Source of all values: a machine-learned model estimating the named method's output, not calculations or measurements. Some random noise has been added.

With surrogate DFT-HSE06, the E_bind (neutral defects, isolated defects minus complex) for a vacant silicon site neighboring germanium-site zirconium in zinc-blende Si0.5Ge0.5 (alloy with ordered site occupancy) is 2.67 eV.
Evaluating the segregation energy (negative when the best interface site is more stable than a site inside the semiconductor) for one Hf atom in an interstitial position at the boundary between Si(001) and a film of NbGe2 (CrSi2 type) (remark: an idealized interface) with surrogate DFT-r2SCAN gives -3.08 eV.
Surrogate DFT-r2SCAN | the O interstitial at the interface between amorphous Ba0.8La0.2O1.1 and Si(001) (remark: an idealized interface; a learned potential made the glass) | dopant segregation energy (best interface site relative to the semiconductor interior, negative if the interface is preferred) | about -0.7 eV
We report the surrogate DFT-r2SCAN work of separation for an interface holding a sheet density of 3.5e14 N atoms per cm² between Pd(111) and delafossite-structured PtCoO2(11-20) (remark: not checked against measurements) as 2.0 J m⁻².
This section concerns the zinc-oxygen pair (Zn_Si–O_i) in 4H-carborundum, whose Eb (energy released on pairing) for neutral defects in surrogate DFT-HSE06 is about 1.23 eV.
This section concerns Al on the Si sublattice sitting between the Y5Ge3 film and the Si(001) surface (remark: an idealized interface), whose interface segregation energy (referenced to the dopant inside the semiconductor, negative if the best interface site attracts it) in surrogate DFT-r2SCAN is -1.85 eV.
The binding energy (positive if they attract) (between neutral defects) obtained with surrogate DFT-HSE06 for a germanium monovacancy neighboring tantalum at an interstitial site (V_Ge–Ta_i) in zinc-blende Si0.5Ge0.5 (modeled as an ordered alloy) is about 2.3 eV.
The surrogate DFT-HSE06 interstitial trapping energy (energy before capture minus energy after, neutral charge states throughout) for B at an interstitial site bound to a dopant-vacancy complex of composition Zn3V in diamond-cubic Ge is 3.09 eV.
For reference, the surrogate DFT-HSE06 complex binding energy for neutral defects (positive if bound) for the Hf–Au complex (Hf(i)–Au(Ge)) in zinc-blende Si0.5Ge0.5 (F-43m, no. 216, alloy with ordered site occupancy) is about 1.8 eV.
Surrogate DFT-r2SCAN puts the segregation energy for Fe at an interstitial site at an interface site in the amorphous Al0.6Si0.4O1.7/Si(001) stack (remark: an idealized interface; a learned potential made the glass) at -0.2 eV.
Applied to C on the W sublattice and S on the Se sublattice side by side in 1L WSe2, surrogate DFT-HSE06 gives the binding energy (energy released when two neutral defects form a neutral pair) as about 0.5 eV.
